Surrogate-model predictions

| Compound | Space group | Case | Theory | Result |
|---|---|---|---|---|
| α-quartz SiO2 | P3221 | N at an interstitial site as a nearest neighbour of Zr at a site normally held by Si | ML-estimated HSE06 | pair binding energy for a Fermi level at mid-gap 0.54 eV |
| θ-Al2O3 | C2/m | C-on-O substitution next to N at a site normally held by O | surrogate HSE06 | reaction energy gain for C_O(+3) + N_O(0) → C_O–N_O(+3) 3.89 eV |